Predictions of a model fitted to DFT (not first-principles results):

We ran ML-r²SCAN on Ga7Ge2 [P2/m, #10] and found that its resistivity ρ at 300 K is 19.3 μΩ·cm.

We ran ML-PBEsol on LiGd4Nb2O9 [P-43m, #215] and found that its resistivity ρ at 300 K is 99 μΩ·cm.

We ran ML-r²SCAN on Nb5CoGa2 [I4/mcm] and found that its resistivity ρ at 300 K is 92 μΩ·cm.

When TaTiN4 [Cm, #8] is calculated with ML-r²SCAN, the resistivity ρ at 300 K is 71 μΩ·cm.

When Cu2Ta2Zn [I4/mmm, #139] is calculated with ML-r²SCAN, the resistivity ρ at 300 K is 16.3 μΩ·cm.

When Sr2Tl [P-62m, #189] is calculated with ML-r²SCAN, the resistivity ρ at 300 K is 114 μΩ·cm.

We ran ML-r²SCAN on ordered Ta0.8Nb0.2C [Pmma, #51] and found that its resistivity ρ at 300 K is 30.0 μΩ·cm.

When DyPd2In [Fm-3m, #225] is calculated with ML-r²SCAN, the resistivity ρ at 300 K is 22.5 μΩ·cm.

We ran ML-PBEsol + spin-orbit coupling on CoHf3S6 [R-3] and found that its resistivity ρ at 300 K is 94 μΩ·cm.

We ran ML-r²SCAN on NbFe2RhSe5 [C2/m] and found that its resistivity ρ at 300 K is 200 μΩ·cm.

We ran ML-r²SCAN on V5Si3 [P63/mcm, #193] and found that its resistivity ρ at 300 K is 98 μΩ·cm.

When Sr2Ga2Au15 [R-3m, #166] is calculated with ML-r²SCAN, the resistivity ρ at 300 K is 28.4 μΩ·cm.

When Pd3Sn4 [P2/c, #13] is calculated with ML-r²SCAN, the resistivity ρ at 300 K is 18.0 μΩ·cm.

We ran ML-r²SCAN on ThGe [Pnma] and found that its resistivity ρ at 300 K is 71 μΩ·cm.

When ScNi2Bi [Fm-3m, #225] is calculated with ML-r²SCAN, the resistivity ρ at 300 K is 40.7 μΩ·cm.

When AlH2 [Fm-3m, #225] is calculated with ML-PBEsol, the resistivity ρ at 300 K is 9.2 μΩ·cm.